Estimated by a model fitted to DFT

## Al(111) on CoSi2(111) (fluorite structure)
ML-r2SCAN+rVV10 results
remark: this method has passed no lab check, and failed one on pairs that react
work of separation: 2.34 J/m²

## Ni(111) on HfO2(001) (tetragonal zirconia structure)
ML-r2SCAN+rVV10 results
remark: this method failed a lab check: a work of adhesion's change between two substrates
work of separation: 1.37 J/m²

## PtO2 (100) (Pnnm) with a PbI2 (0001) (P6_3mc) [4H polytype] overlayer
ML-r2SCAN+rVV10 results
work of separation: 0.33 J/m²

## Y5Ge3 (0001) (P6_3/mcm) with a TaGe2 (0001) (P6_222) overlayer
ML-r2SCAN+rVV10 results
work of separation: 2.63 J/m²

## P-421c Pd4S(100) on P42/mnm MnF2(110)
ML-r2SCAN+rVV10 results
remark: this method failed a lab check: work of separation
work of separation: 0.78 J/m²

## HfO2 (100) (P4_2/nmc) with a CrSi2 (10-10) (P6_222) overlayer
ML-r2SCAN+rVV10 results
work of separation: 1.99 J/m²

## Li2O (111) (Fm-3m) with a NaCl (100) (Fm-3m) overlayer
ML-r2SCAN+rVV10 results
work of separation: 0.26 J/m²

## P4mm PbTiO3(100) on I4mm BaSrTi2O6(110) [perovskite (100)]
ML-r2SCAN+rVV10 results
work of separation: 2.64 J/m²